Surrogate-model predictions

| Crystal | Functional | Remark | Work of separation [J m⁻²] |
|---|---|---|---|
| YbPd(110) on top of SiO2(001) (I-42d) | ML-predicted r²SCAN+rVV10 | this method failed a lab check: work of separation | 2.51 |
| Cu2GeSe3(010) on top of Si(110) | ML-predicted r²SCAN+rVV10 | - | 2.18 |
| P-6m2 MoC(10-10) on P213 FeSi(110) | ML-predicted r²SCAN+rVV10 | this method failed a lab check: work of separation | 4.1 |
| R-3m CuRhO2(01-12) on P42/mnm SnO2(100) | ML-predicted r²SCAN+rVV10 | - | 1.18 |
| Au(110) on top of CaGeN2(110) | ML-predicted r²SCAN+rVV10 | this method failed a lab check: work of separation | 1.39 |
| Ir3Si(001) on top of TaB2(0001) | ML-predicted r²SCAN+rVV10 | - | 6.71 |
| HfSi2(010) on top of AgCl(100) | ML-predicted r²SCAN+rVV10 | this method failed a lab check: work of separation | 1.88 |
| cubic La2O3(110) on top of CuAlS2(101) | ML-predicted r²SCAN+rVV10 | - | 1.58 |
| CoGe(110) on top of Lu2Si2O7(010) | ML-predicted r²SCAN+rVV10 | this method failed a lab check: work of separation | 1.12 |
| K(110) deposited on LaInO3(100) | ML-predicted r²SCAN+rVV10 | this method failed a lab check: a work of adhesion's change between two substrates | 0.9 |
| Fm-3m NbN(100) on I-4 BPO4(100) | ML-predicted r²SCAN+rVV10 | this method failed a lab check: work of separation | 0.71 |
| WSi2(001) on top of SiC(110) (F-43m) | ML-predicted r²SCAN+rVV10 | this method failed a lab check: work of separation | 3.35 |
| Ir(110) on top of BaMgF4(010) | ML-predicted r²SCAN+rVV10 | this method failed a lab check: work of separation | 0.58 |
| In(101) deposited on LaScO3(001) | ML-predicted r²SCAN+rVV10 | this method failed a lab check: a work of adhesion's change between two substrates | 0.75 |
| Hf5Ge3(0001) on top of KNbO3(100) | ML-predicted r²SCAN+rVV10 | this method failed a lab check: work of separation | 1.07 |
| TiAlN2(001) [rock salt (100)] on top of PaAs2(001) | ML-predicted r²SCAN+rVV10 | - | 1.65 |
| Co2MnSi(111) on top of BiI3(0001) | ML-predicted r²SCAN+rVV10 | this method failed a lab check: work of separation | 1.07 |
| Ca4Sb2O(001) on top of BiGaO3(001) | ML-predicted r²SCAN+rVV10 | - | 0.7 |
| Cs2PtCl6(111) on top of cubic GaN(111)A | ML-predicted r²SCAN+rVV10 | - | 0.45 |
| AlB2(10-11) on top of AgLaOS(102) | ML-predicted r²SCAN+rVV10 | this method failed a lab check: work of separation | 1.31 |
| Ni3Ge(100) on top of Nb3Au(100) | ML-predicted r²SCAN+rVV10 | - | 5.17 |
| TiN(100) on top of In2Ge2O7(110) | ML-predicted r²SCAN+rVV10 | this method failed a lab check: work of separation | 1.82 |
| CaCrO4(100) on top of Li3Sb(110) | ML-predicted r²SCAN+rVV10 | - | 1.45 |
| P-3m1 NiTe2(0001) on R-3m Sb2Te3(0001) | ML-predicted r²SCAN+rVV10 | this method failed a lab check: work of separation | 0.31 |
| CsBr(110) on top of cubic ZnS(110) | ML-predicted r²SCAN+rVV10 | - | 0.31 |
| Im-3m V(110) on Pnma Ca2Sn(001) | ML-predicted r²SCAN+rVV10 | this method failed a lab check: work of separation | 2.05 |
| TaN(10-10) (P-62m) on top of Ru2B3(10-11) | ML-predicted r²SCAN+rVV10 | - | 4.22 |
| ZrRu(100) on top of YPd3(100) | ML-predicted r²SCAN+rVV10 | - | 4.44 |
| Ga(100) on top of GaSb(111)A | ML-predicted r²SCAN+rVV10 | this method failed a lab check: work of separation | 1.15 |
| TiAlN2(001) [rock salt (100)] on top of BaZnOS(010) | ML-predicted r²SCAN+rVV10 | this method failed a lab check: work of separation | 0.9 |
| NiSb(10-11) on top of hexagonal ZnS(10-10) [4H polytype] | ML-predicted r²SCAN+rVV10 | this method failed a lab check: work of separation | 1.36 |
| NiSi(001) on top of AuZn(110) | ML-predicted r²SCAN+rVV10 | - | 2.58 |